compound  space group  theory  E(VB) − E(VB−1) [eV]
N8H12Ta4  P21/c  ML-r2SCAN+rVV10  0.118
Rb6Hf3Ag6Te8S4  P2  ML-r2SCAN+rVV10  0.104